Estimated by a model fitted to DFT

ML-estimated r2SCAN+rVV10 predicts that SrHBr(001)/OsP2(101) has an ideal work of separation of 0.5 J m-2.
ML-estimated r2SCAN+rVV10 predicts that Pnma Cr3C2(001) on Cmcm ZrGe2(001) has an ideal work of separation of 3.3 J m-2.
ML-estimated r2SCAN+rVV10 gives Fd-3m SrPd2(100) on Immm Li2PdO2(001) (remark: this method failed a lab check: work of separation) an ideal work of separation of 1.1 J m-2.
ML-estimated r2SCAN+rVV10 predicts that F-43m AlAs(110) on Fm-3m Ba2MgWO6(100) has an ideal work of separation of 1.1 J m-2.
ML-estimated r2SCAN+rVV10 predicts that CdTe(100)/AlO2H(100) has an ideal work of separation of 0.3 J m-2.
ML-estimated r2SCAN+rVV10 gives NiB(110)/LaOCl(001) (remark: this method failed a lab check: work of separation) an ideal work of separation of 0.6 J m-2.
ML-estimated r2SCAN+rVV10 gives Pb(001) on CaWO4(001) (scheelite structure) (remark: this method failed a lab check: a work of adhesion's change between two substrates) an ideal work of separation of 0.3 J m-2.
ML-estimated r2SCAN+rVV10 predicts that LiZn(110)/δ-NbN(100) has an ideal work of separation of 1.5 J m-2.
ML-estimated r2SCAN+rVV10 predicts that ZnSiO3(100)/CdCN2(01-12) has an ideal work of separation of 1.1 J m-2.
ML-estimated r2SCAN+rVV10 predicts that Pt2Ge3(100)/YB2(10-11) has an ideal work of separation of 2.8 J m-2.
ML-estimated r2SCAN+rVV10 gives Pb(111) on B-ended W2B(001) (CuAl2 structure) (remark: this method has passed no lab check, and failed one on pairs that react) an ideal work of separation of 1.4 J m-2.
ML-estimated r2SCAN+rVV10 gives PtSe2(0001)/SrCaGe(101) (remark: this method failed a lab check: work of separation) an ideal work of separation of 1.1 J m-2.
ML-estimated r2SCAN+rVV10 predicts that In(001)/La10Si8O3(10-10) has an ideal work of separation of 1.6 J m-2.
ML-estimated r2SCAN+rVV10 gives Ir(100)/Pt2Si(112) an ideal work of separation of 4.4 J m-2.
ML-estimated r2SCAN+rVV10 gives P6/mmm NbAu2(10-10) on Fm-3m Li3Sb(111) (remark: this method failed a lab check: work of separation) an ideal work of separation of 1.9 J m-2.
ML-estimated r2SCAN+rVV10 predicts that RbErS2(10-14)/BaCu2S2(001) has an ideal work of separation of 1.4 J m-2.
ML-estimated r2SCAN+rVV10 gives P63/mmc Ru(10-11) on Pm-3m NdCd(110) an ideal work of separation of 3.7 J m-2.
ML-estimated r2SCAN+rVV10 gives Zr5Al3C(0001)/Mg(10-10) an ideal work of separation of 2.2 J m-2.
ML-estimated r2SCAN+rVV10 predicts that ZrOS(100)/AlP(111)A has an ideal work of separation of 1.7 J m-2.
ML-estimated r2SCAN+rVV10 predicts that bcc W(110)/TaN(10-10) [P-6m2] has an ideal work of separation of 3.5 J m-2.
ML-estimated r2SCAN+rVV10 gives Ti2AlC(0001)/cubic La(111) an ideal work of separation of 2.7 J m-2.
ML-estimated r2SCAN+rVV10 gives MnIr(101)/CdTe(110) (remark: this method failed a lab check: work of separation) an ideal work of separation of 1.5 J m-2.
ML-estimated r2SCAN+rVV10 predicts that a Sb(0001)/Y2Si2O7(110) (thortveitite type) stack (remark: this method failed a lab check: a work of adhesion's change between two substrates) has an ideal work of separation of 0.3 J m-2.
ML-estimated r2SCAN+rVV10 predicts that SrH2(001)/tetragonal BaTiO3(100) has an ideal work of separation of 1.5 J m-2.
ML-estimated r2SCAN+rVV10 predicts that HfSi(001)/Y2Si2O7(110) (remark: this method failed a lab check: work of separation) has an ideal work of separation of 1.3 J m-2.
ML-estimated r2SCAN+rVV10 predicts that RbH(110)/BiScO3(010) has an ideal work of separation of 1.2 J m-2.
ML-estimated r2SCAN+rVV10 predicts that fcc Co(100)/ZnO(11-20) (remark: this method failed a lab check: work of separation) has an ideal work of separation of 1.6 J m-2.
ML-estimated r2SCAN+rVV10 predicts that NiAl(110)/orthorhombic SrZrO3(010) (remark: this method failed a lab check: work of separation) has an ideal work of separation of 1.4 J m-2.
ML-estimated r2SCAN+rVV10 gives Cmcm TaB(001) on Pm-3m PdCu3(111) an ideal work of separation of 4 J m-2.
ML-estimated r2SCAN+rVV10 gives Im-3m Nb(111) on Fm-3m Cu(111) an ideal work of separation of 3.4 J m-2.
ML-estimated r2SCAN+rVV10 predicts that cubic GeTe(100)/Bi2O3(010) has an ideal work of separation of 0.3 J m-2.
ML-estimated r2SCAN+rVV10 gives PdHg(101)/Ti5Te4(100) an ideal work of separation of 0.8 J m-2.